C₁₄H₁₈Cl₂N₂O₂ in P1̄, #2
functional: ML-r²SCAN
remark: without LO-TO splitting
highest Γ-point phonon frequency: 3297 1/cm

hexagonal MnInO₃ in P6₃cm, #185
functional: ML-r2SCAN+U
remark: without LO-TO splitting
highest Γ-point phonon frequency: 699 1/cm

GdW2S6N in Pa-3
functional: ML-r²SCAN
remark: without LO-TO splitting
highest Γ-point phonon frequency: 794 1/cm

La₂InB₁₀O₁₉ in C2, #5
functional: ML-PBEsol
remark: without LO-TO splitting
highest Γ-point phonon frequency: 1497 1/cm